Estimates for ideal, clean interfaces

ML-estimated r2SCAN+rVV10 gives Pd2B(010) [Pnnm] with a Ta5B6(010) [Cmmm] overlayer a work of separation of 3.2 J m⁻².